{"formula": "monoclinic Bi2GaS4Cl", "sg": "C2/m", "xc": "ML-r2SCAN+rVV10 shifted to the HSE06 gap", "ideal PCE at 0.5 μm absorber thickness (direct transitions only) [%]": 7}
{"formula": "CuAlO2(01-12) [R-3m] with an YB12(100) [Fm-3m] overlayer", "xc": "ML-r2SCAN+rVV10", "closest atomic contact across the interface [angstrom]": 1.5}
{"formula": "monoclinic C6H3K2ClO4S", "sg": "P2_1/c", "xc": "ML-r2SCAN + SOC", "valence-band spin-splitting constant [eV Å]": 0.000}
{"formula": "rhombohedral LaAuSc4", "sg": "R-3m", "xc": "ML-r2SCAN", "unscreened intraband plasma energy [eV]": 2.3}
{"formula": "tetragonal Mn3Sb", "sg": "P4/mmm", "xc": "ML-r2SCAN", "TD [K]": 293}
{"formula": "CuPd(110) in contact with CoSi(001)", "xc": "ML-r2SCAN+rVV10", "remark": "this method failed a lab check", "work of adhesion (capped at twice the metal surface energy) [J m-2]": 3.5}
{"formula": "monoclinic LiAlSi2As4", "sg": "Pc", "xc": "ML-r2SCANh", "density [g/cm³]": 3.7}
{"formula": "tetragonal LaAu2ZnSi", "sg": "I-4m2", "xc": "ML-r2SCAN", "atomic volume [A^3/atom]": 20}
{"formula": "rhombohedral TiY3Si4", "sg": "R-3m", "xc": "ML-r2SCAN", "ratio of absorption cross-section to particle volume for a small sphere suspended in water at wavelengths of 400 to 700 nm [μm²/μm³]": 15}
{"formula": "a-Fe51Pd36Hf13", "xc": "ML-r2SCAN", "remark": "a learned potential made the glass", "average number of nearest neighbors per atom": 12}
{"formula": "HoAs(100) [Fm-3m] with a HfH2(112) [I4/mmm] overlayer", "xc": "ML-r2SCAN+rVV10", "work function of HfH2 minus that of HoAs [eV]": -0.8}
{"formula": "orthorhombic GaZnAl4", "sg": "Pmmm", "xc": "ML-r2SCAN", "ε″(633 nm)": 33}
{"formula": "BaLa2SiRuC3", "sg": "R-3", "xc": "ML-r2SCAN", "remark": "probably metallic, and in good metals electrons carry most of the heat", "minimum lattice contribution to the thermal conductivity [W/(m K)]": 0.66}
{"formula": "hexagonal Sr3YV4InS13", "sg": "P6_3/mcm", "xc": "ML-r2SCAN+rVV10", "ΔE to next CB [eV]": 0.0}
{"formula": "NdAlO3(10-14) [R-3c]/AlGaAs2(100) [P-4m2] [zincblende (110)] heterojunction", "xc": "ML-r2SCAN+rVV10 with HSE06 band edges", "remark": "4f levels left out", "Ec(NdAlO3) - Ec(AlGaAs2) [eV]": 0.0}
{"formula": "cubic Rb3IrH6", "sg": "Fm-3m", "xc": "ML-r2SCAN + SOC", "valence-band spin-splitting constant [eV Å]": 0.000}
{"formula": "rhombohedral Ba2MnPdO6", "sg": "R-3", "xc": "ML-r2SCAN+U", "phonon zero-point energy EZP [meV per atom]": 55}
{"formula": "trigonal AgS2", "sg": "P-3m1", "xc": "ML-optB86b-vdW", "total magnetic moment per atom [μB/atom]": 0.00}
{"formula": "tetragonal Ca3Ag4Si3", "sg": "P4/mmm", "xc": "ML-r2SCAN", "imaginary dielectric function ε2 (interband only) at 3 eV": 10}
{"formula": "Ga0.8125In0.1875Sb–In0.0625Al0.625Ga0.3125Sb heterointerface, (001) orientation, at the in-plane lattice constant of InAs", "xc": "ML-HSE06 + SOC", "predicted band gap Eg of In0.0625Al0.625Ga0.3125Sb [eV]": 1.2}
{"formula": "Cs4I3Cl", "sg": "Ima2", "xc": "ML-r2SCAN+rVV10 shifted to the HSE06 gap", "n(589 nm)": 1.7}
{"formula": "monoclinic Sr5Co4O10F2", "sg": "C2/c", "xc": "ML-r2SCAN", "vibrational Helmholtz free energy at 50 K [meV per atom]": 52}
{"formula": "tetragonal Ba3Cu2Fe2O5Te2", "sg": "I4/mmm", "xc": "ML-r2SCAN", "spin wave (SW) bandwidth WSW [meV]": 112}
{"formula": "Tb5Sc5Si20Ni8Pd12", "sg": "I4/mmm", "xc": "ML-r2SCAN", "remark": "4f moments left out", "E(lowest non-FM order) − E(FM) [meV per magnetic atom]": 1}